Estimates from a network trained on simulations for possibly hypothetical materials (not calculations)

When the SiGe (Ge content 34.375%)/SiGe (Ge content 21.875%) heterojunction, pseudomorphic on GaAs(110) is calculated with ML-HSE06 with spin–orbit coupling (remark: this method failed a lab check), the valence-band edge of the first layer above that of the second layer is 0.08 eV. We ran ML-HSE06 with spin–orbit coupling on the In0.0625Al0.875Ga0.0625N/InAlN (In content 18.75%) heterojunction, pseudomorphic on GaN(0001) (remark: this method failed a lab check) and found that its valence-band edge of the first layer above that of the second layer is -0.21 eV. We ran ML-HSE06 with spin–orbit coupling on the ZnCdSe (Zn content 18.75%)/ZnCdSe (Zn content 50%) heterojunction, pseudomorphic on Zn0.875Cd0.125Se(001) (remark: this method failed a lab check) and found that its valence-band edge of the first layer above that of the second layer is 0.07 eV. When the Si/SiGe (Ge content 59.375%) heterojunction, pseudomorphic on GaAs(110) is calculated with ML-HSE06 with spin–orbit coupling (remark: this method failed a lab check), the valence-band edge of the first layer above that of the second layer is -0.32 eV. We ran ML-HSE06 with spin–orbit coupling on the GaAsSb (Sb content 12.5%)/In0.9375Ga0.0625As0.8125P0.1875 heterojunction, pseudomorphic on InP(001) (remark: this method failed a lab check) and found that its valence-band edge of the first layer above that of the second layer is 0.21 eV. When the In0.125Al0.75Ga0.125N/InAlN (In content 6.25%) heterojunction, pseudomorphic on GaN(0001) is calculated with ML-HSE06 with spin–orbit coupling (remark: this method failed a lab check), the valence-band edge of the first layer above that of the second layer is 0.14 eV. When In0.75Al0.1875Ga0.0625P/AlAs0.9375P0.0625 on GaAs(001) is calculated with ML-HSE06 with spin–orbit coupling (remark: this method failed a lab check), the valence-band edge of the first layer above that of the second layer is 0.08 eV. We ran ML-HSE06 with spin–orbit coupling on the InAsP (P content 62.5%)/InGaAs (In content 87.5%) heterojunction, pseudomorphic on InP(001) (remark: this method failed a lab check) and found that its valence-band edge of the first layer above that of the second layer is -0.31 eV. We ran ML-HSE06 with spin–orbit coupling on the Al0.6875Ga0.3125P0.25Sb0.75/Zn0.125Cd0.25Mg0.625Se heterojunction, pseudomorphic on GaAs(001) (remark: this method failed a lab check) and found that its valence-band edge of the first layer above that of the second layer is 1.95 eV. We ran ML-HSE06 with spin–orbit coupling on the HgCdS (Hg content 31.25%)/In0.625Al0.0625Ga0.3125As heterojunction, pseudomorphic on Zn0.375Cd0.625Se(001) (remark: this method failed a lab check) and found that its valence-band edge of the first layer above that of the second layer is -0.99 eV. We ran ML-HSE06 with spin–orbit coupling on the In0.3125Ga0.6875As0.3125Sb0.6875/AlAsSb (Sb content 31.25%) heterojunction, pseudomorphic on InAs(001) (remark: this method failed a lab check) and found that its valence-band edge of the first layer above that of the second layer is 0.51 eV. When the ZnSe/Hg0.25Zn0.75S0.875Te0.125 heterojunction, pseudomorphic on AlAs(110) is calculated with ML-HSE06 with spin–orbit coupling (remark: this method failed a lab check), the valence-band edge of the first layer above that of the second layer is -0.04 eV. We ran ML-HSE06 with spin–orbit coupling on the SiGe (Ge content 62.5%)/Hg0.1875Zn0.8125S0.5Se0.5 heterojunction, pseudomorphic on Ge(110) (remark: this method failed a lab check) and found that its valence-band edge of the first layer above that of the second layer is 1.30 eV. We ran ML-HSE06 with spin–orbit coupling on the GaAs/InGaP (In content 75%) heterojunction, pseudomorphic on In0.125Al0.875As(001) (remark: this method failed a lab check) and found that its valence-band edge of the first layer above that of the second layer is 0.45 eV. When the InGaAs (In content 93.75%)/GaAsSb (Sb content 12.5%) heterojunction, pseudomorphic on GaSb(001) is calculated with ML-HSE06 with spin–orbit coupling (remark: this method failed a lab check), the valence-band edge of the first layer above that of the second layer is -0.37 eV. We ran ML-HSE06 with spin–orbit coupling on the ZnCdS (Zn content 50%)/ZnSe heterojunction, pseudomorphic on Si0.5Ge0.5(001) (remark: this method failed a lab check) and found that its valence-band edge of the first layer above that of the second layer is -0.65 eV. We ran ML-HSE06 with spin–orbit coupling on the ZnSTe (Te content 43.75%)/InAlP (In content 25%) heterojunction, pseudomorphic on GaAs(001) (remark: this method failed a lab check) and found that its valence-band edge of the first layer above that of the second layer is 0.34 eV. We ran ML-HSE06 with spin–orbit coupling on the GaAs/In0.6875Al0.1875Ga0.125P heterojunction, pseudomorphic on Al0.75Ga0.25As(001) (remark: this method failed a lab check) and found that its valence-band edge of the first layer above that of the second layer is 0.51 eV. When the InGaP (In content 12.5%)/AlP heterojunction, pseudomorphic on Al0.75Ga0.25As(001) is calculated with ML-HSE06 with spin–orbit coupling (remark: this method failed a lab check), the valence-band edge of the first layer above that of the second layer is 0.56 eV. We ran ML-HSE06 with spin–orbit coupling on the GeSn (Sn content 12.5%)/Si0.6875Ge0.28125Sn0.03125 heterojunction, pseudomorphic on Ge(110) (remark: this method failed a lab check) and found that its valence-band edge of the first layer above that of the second layer is 0.66 eV. When the AlAs/In0.1875Ga0.8125As0.875P0.125 heterojunction, pseudomorphic on In0.375Al0.625As(110) is calculated with ML-HSE06 with spin–orbit coupling (remark: this method failed a lab check), the valence-band edge of the first layer above that of the second layer is -0.50 eV. When Si0.71875Ge0.28125/Si0.65625Ge0.34375 on Ge(110) is calculated with ML-HSE06 with spin–orbit coupling (remark: this method failed a lab check), the valence-band edge of the first layer above that of the second layer is -0.03 eV. When the In0.8125Al0.0625Ga0.125As/InAlP (In content 87.5%) heterojunction, pseudomorphic on Zn0.0625Cd0.9375Se(110) is calculated with ML-HSE06 with spin–orbit coupling (remark: this method failed a lab check), the valence-band edge of the first layer above that of the second layer is 0.34 eV. We ran ML-HSE06 with spin–orbit coupling on the Hg0.125Cd0.875S0.5625Te0.4375/InAlAs (In content 75%) heterojunction, pseudomorphic on InAs(110) (remark: this method failed a lab check) and found that its valence-band edge of the first layer above that of the second layer is -0.37 eV. We ran ML-HSE06 with spin–orbit coupling on the In0.3125Ga0.6875As0.8125Sb0.1875/InAlP (In content 75%) heterojunction, pseudomorphic on InAs0.6875Sb0.3125(001) (remark: this method failed a lab check) and found that its valence-band edge of the first layer above that of the second layer is 0.56 eV. We ran ML-HSE06 with spin–orbit coupling on the SiGe (Ge content 31.25%)/SiGe (Ge content 12.5%) heterojunction, pseudomorphic on Si0.1875Ge0.8125(001) (remark: this method failed a lab check) and found that its valence-band edge of the first layer above that of the second layer is 0.09 eV. We ran ML-HSE06 with spin–orbit coupling on the Al0.625Ga0.375As0.6875P0.3125/InAs heterojunction, pseudomorphic on GaP0.5625Sb0.4375(001) (remark: this method failed a lab check) and found that its valence-band edge of the first layer above that of the second layer is -0.63 eV. When the Hg0.375Zn0.625S0.625Se0.375/Al0.375Ga0.625As0.75Sb0.25 heterojunction, pseudomorphic on In0.625Al0.375As(001) is calculated with ML-HSE06 with spin–orbit coupling (remark: this method failed a lab check), the valence-band edge of the first layer above that of the second layer is -0.82 eV. When In0.8125Al0.1875As/GaAs0.8125Sb0.1875 on In0.25Ga0.75As(110) is calculated with ML-HSE06 with spin–orbit coupling (remark: this method failed a lab check), the valence-band edge of the first layer above that of the second layer is -0.06 eV. When the CdS/AlGaAs (Al content 87.5%) heterojunction, pseudomorphic on Al0.8125Ga0.1875As(110) is calculated with ML-HSE06 with spin–orbit coupling (remark: this method failed a lab check), the valence-band edge of the first layer above that of the second layer is -0.97 eV. When the In0.8125Al0.1875As0.3125P0.6875/InAsP (P content 50%) heterojunction, pseudomorphic on InP(001) is calculated with ML-HSE06 with spin–orbit coupling (remark: this method failed a lab check), the valence-band edge of the first layer above that of the second layer is -0.24 eV. When Al0.25Ga0.75As0.875P0.125/Cd0.0625Mg0.9375S0.9375Te0.0625 on GaAs0.8125Sb0.1875(001) is calculated with ML-HSE06 with spin–orbit coupling (remark: this method failed a lab check), the valence-band edge of the first layer above that of the second layer is 1.71 eV.